Estimates, from a fitted model

For each compound: ML-estimated Debye temperature [K]; ML-estimated thermal conductivity κ [W/(m K)]
Bi1.98Ga0.02Se0.98Pt0.74Te1.22 146 0.61
YbTlNi4 intermetallic [F-43m] 257 16.7
Eu2Si3Pt 287 4.86
La1.6Nd0.4Cu2In intermetallic 202 8.2
Ni0.94Ag0.06 intermetallic 432 117
CeGa2Pt3 intermetallic 267 21.5
nickel tin antimonide (Ni4Sn1.47Sb10.53) 242 20.1
LaAgSeO 253 1.76
La4CaP2 205 1.51
AgSi2P3 397 4.66
BSeSn2 231 14.8
CrSeP 339 6.3
Fe0.1264ZrAs1.4536Se0.39 350 3.00
Pt0.94Ni0.06 intermetallic 245 55
As3Ba2MnSbSr3 207 0.94
YSiS3 288 2.07
MnSe0.8667S0.0963 228 2.30
HoGa8Ag4 275 20.4
Mo5P2.1B0.9 493 17.6
erbium palladium germanide (ErPd2Ge2) 263 21.3
lithium aluminum gallium silicide (LiAl0.985Ga0.015Si) 626 10.1
Si2Pt9 236 20.1
Bi2Mo2O7 374 2.29
TaAl20V2 intermetallic 464 11.5